beta-MgC2O4·2H2O (space group Fddd) by ML-HSE06 -> electronic dielectric constant 2.27
I-43m Pd16S7(110) deposited on P6_3/mmc Mg(0001) by ML-r2SCAN+rVV10 (remark: this method failed a lab check) -> work of separation per unit area 2.79 J m-2